These calculated values have been blurred a little, so none is exact.

For the migration barrier Em in the [0 0 1] direction for interstitial phosphorus (P_i) diffusion in rutile tin(IV) oxide (q = +3) (remark: At the lowest form or the saddle a carrier is only weakly bound, and spreads over much of the supercell), the approximate r2SCAN meta-GGA value is about 1.89 eV.
If you need the (3+/+) level relative to the valence band maximum for a gallium interstitial in β-gallium sesquioxide, approximate PBE0 gives about 4.43 eV.
According to approximate r2SCAN meta-GGA, the lowest energy found relative to the nearest-neighbour configuration for defects 4.52 Å apart in charge state +1 for a complex of an oxygen-site vacancy and lutetium replacing hafnium in monoclinic hafnium(IV) oxide (P21/c, No. 14) equals about 0.52 eV.
The table lists the approximate r2SCAN with HSE06 band edges n-SBH for the Y2C/3C-SiC (001) interface (remark: this method failed its lab check) as 0.4 eV.
The approximate HSE06 hybrid DFT number for the valence band offset ΔEv (positive if lower in Si) of the GaP-on-Si(001) heterojunction is -0.6 eV.
The approximate r2SCAN with hybrid band edges prediction for the valence band offset ΔEv (positive if lower in the insulator) of the 1L-MoS2–amorphous AlO0.6N0.6 interface (remark: a learned potential made the glass; this method failed its lab check) is about 1.03 eV.
